Output of a DFT surrogate (not simulated directly).

Within ML-r2SCAN, SrIn2ZrN4 (I-42m) is found to have a modulus of rigidity (G) of 35.5 GPa.